Machine-learning estimates, not calculations

{"formula": "P63/mmc Mo2GaC(0001) on F-43m ZnS(110)", "xc": "estimated r2SCAN+rVV10", "remark": "this method failed a lab check: work of separation", "work of separation W_sep [J/m2]": 2.68}
{"formula": "high-temperature hexagonal BaAl2O4(0001) covered by orthorhombic Ag3Sn(100)", "xc": "estimated r2SCAN+rVV10", "remark": "this method failed a lab check: work of separation", "work of separation W_sep [J/m2]": 0.83}
{"formula": "Pm-3m TmIn3(110) on P-31c Ti6O(0001)", "xc": "estimated r2SCAN+rVV10", "work of separation W_sep [J/m2]": 2.89}
{"formula": "P4/mmm NbRu(110) on R-3m PtCoO2(0001)", "xc": "estimated r2SCAN+rVV10", "work of separation W_sep [J/m2]": 6.74}
{"formula": "cubic TiIr3(111) covered by hexagonal close-packed Os(0001)", "xc": "estimated r2SCAN+rVV10", "work of separation W_sep [J/m2]": 6.53}
{"formula": "Fd-3m LaPt2(100) on P-4m2 AlInP2(100) [zincblende (110)]", "xc": "estimated r2SCAN+rVV10", "remark": "this method failed a lab check: work of separation", "work of separation W_sep [J/m2]": 1.91}
{"formula": "chalcopyrite CuInTe2(001) covered by C11b TaNi2(112)", "xc": "estimated r2SCAN+rVV10", "remark": "this method failed a lab check: work of separation", "work of separation W_sep [J/m2]": 3.1}
{"formula": "tetragonal Pd4Se(001) covered by tetragonal ZrSiS(001)", "xc": "estimated r2SCAN+rVV10", "work of separation W_sep [J/m2]": 1.93}
{"formula": "Fm-3m SrSe(100) on I4/mmm Cs2HgO2(110)", "xc": "estimated r2SCAN+rVV10", "work of separation W_sep [J/m2]": 0.52}
{"formula": "Ce(111) on HfSi(210) (FeB structure)", "xc": "estimated r2SCAN+rVV10", "remark": "this method has passed no lab check, and failed one on pairs that react", "work of separation W_sep [J/m2]": 2.81}
{"formula": "Fm-3m TiN(100) on Pnma Ru2Si(001)", "xc": "estimated r2SCAN+rVV10", "work of separation W_sep [J/m2]": 2.5}
{"formula": "cubic HfO2(111) covered by tetragonal Nb5Se4(110)", "xc": "estimated r2SCAN+rVV10", "remark": "this method failed a lab check: work of separation", "work of separation W_sep [J/m2]": 0.84}